A fitted model's guesses (not first-principles results).

With ML-r2SCAN, we obtain for Si3SnGe4O16(101) (space group Ibam, orthorhombic) a surface energy γ of 1.07 J m⁻². Calculations on YCr2SbO8 (space group P21) with ML-r2SCAN+U yield a ΔH_f of -2.37 eV per atom. Calculations on Zn24NbV15O64 (space group Cm, monoclinic) with ML-r2SCAN yield an effective hole mass of 4.7 m0. With an ML model of the study of a defect (r2SCAN, against HSE06's band edges, with one trapped carrier's self-interaction removed), we obtain for Si on Bi's site in Ba2ErBiO6 (space group C2/m) (remark: further charges may be stable) a defect formation energy for a midgap Fermi level, minimized over the allowed atomic chemical potentials of 2.45 eV. With ML-r2SCAN, we obtain for La3YIn2 (space group Pmc2_1, orthorhombic) a predicted electronic band gap of 0.00 eV. With ML-r2SCAN+U, we obtain for Cu8GeSi3O16 (space group C222, orthorhombic) an electron effective mass of 10.0 m0. With ML-r2SCAN and HSE06, we obtain for AgZn2AlO4 (space group I-42m, tetragonal) a static dielectric constant κ of 8.6. With ML-r2SCAN+U+rVV10, we obtain for Ni2H6IrI6 (space group C2/m, monoclinic) an electron effective mass of 3.7 m0. Calculations on cubic TmNiSb(100) covered by cubic CaF2(110) with ML-r2SCAN+rVV10 with HSE06 band edges (remark: 4f levels left out) yield an E_v(CaF2) - E_v(TmNiSb) of -6.93 eV. Calculations on P63/mmc PtSn(10-10) on P-62m CaP(10-10) with ML-r2SCAN+rVV10 with HSE06 band edges (remark: this method failed a lab check) yield an n-type barrier height of 0.53 eV. With ML-r2SCAN, we obtain for Zn4PtSc5 (space group P4/mmm, tetragonal) a shear modulus of elasticity of 49 GPa. Calculations on tetragonal Cu2ZnSiTe4(001) covered by tetragonal CdSiAs2(101) with ML-r2SCAN+rVV10 with HSE06 band edges yield an E_v(CdSiAs2) - E_v(Cu2ZnSiTe4) of -0.27 eV.